Machine-learning estimates, not calculations

ML-estimated HSE gives Re on In's site next to interstitial Cu in bixbyite In2O3 (Ia-3) (remark: shallow levels aren't counted) a charge-state transition level (5+/4+) referenced to the VBM of 0.91 eV.
ML-estimated HSE gives a F_O-Be_Ti pair in anatase O₂Ti a pairing energy (Be_Ti⁰ + F_O⁺ ⇌ (Be_Ti-F_O)⁺, energy released on pairing) of 0.44 eV.
surrogate HSE predicts that a Pt_C-F_Si pair in 4H-CSi has a pairing energy (EF at the VBM, energy released on pairing) of 0.64 eV.
ML-predicted HSE predicts that a Mg_Zr-As_O pair in monoclinic O₂Zr (No. 14) has a pairing energy (EF at the CBM, energy released on pairing) of -0.13 eV.
ML-predicted HSE predicts that Lu on Ga's site next to Mg on Ga's site in wurtzite GaN (P63mc) (remark: shallow levels aren't counted) has a charge-state transition level (0/-) referenced to the VBM of 0.2 eV.
ML-predicted r²SCAN predicts that interstitial Au diffusion in Ge (No. 227) (diamond-cubic, q=+1) has a migration barrier of 0.18 eV.
surrogate HSE gives As on Si's site next to Fe on Si's site in alpha-quartz SiO2 (P3221) a pairing energy (EF at the VBM, energy released on pairing) of -0.69 eV.
ML-HSE gives a Cuᵢ-Pd_Si pair in diamond cubic Si a pairing energy (neutral pair from neutral constituents, energy released on pairing) of 1.05 eV.